Crystal, Symmetry, Theory, Reflectance (550 nm) [%]
tetragonal Ag10 Rh1 Sc4 Si1, "P4₁, tetragonal", ML-r²SCAN, 52.6
MgZr, P-3m1, ML-r²SCAN, 64.7
Zr3Mn2, C2/c, ML-r²SCAN, 54.4
monoclinic Ag4 S1 Te2, "C2/m, monoclinic", ML-r²SCAN, 38.0